Surrogate-model predictions for materials that may not exist

Formula & Space group & Functional & Direct contribution to the absorption coefficient at 589 nm [per μm] \\
\hline
Ba₃Mn₂Pt₄O₁₄ & C2 & ML-r2SCAN+U shifted to the HSE06 gap & 0.0 \\
HgZn₃S₄ & P4̄3m & ML-r2SCAN shifted to the HSE06 gap & 0.1 \\
Cs2GdRu6O3Br15 & P-31c & ML-r2SCAN+rVV10 shifted to the HSE06 gap & 3.7 \\
Fr₄MnCl₆ & R3̄c & ML-r2SCAN+U shifted to the HSE06 gap & 0.0 \\
Na₆USe₆ & R3̄m & ML-r2SCAN shifted to the HSE06 gap + spin-orbit coupling & 5.6 \\
Cd(AsF₆)Br & P1 & ML-r2SCAN+rVV10 shifted to the HSE06 gap & 0.0 \\
Te₁₀H₁₃ClN₆O₃ & P1̄ & ML-r2SCAN+rVV10 shifted to the HSE06 gap & 0.0 \\
BiGaO₂(CO₃) & P2₁2₁2₁ & ML-r2SCAN+rVV10 shifted to the HSE06 gap & 0.0 \\
BaGaTaO₆ & P312 & ML-r2SCAN shifted to the HSE06 gap & 0.0 \\
BaLa₂CoS₅ & I4/mcm & ML-r2SCAN shifted to the HSE06 gap & 0.1 \\
RbK2AlF6 & P21/c & ML-r2SCAN shifted to the HSE06 gap & 0.0 \\
AgAuF₄ & I4/mcm & ML-r2SCAN shifted to the HSE06 gap & 0.1 \\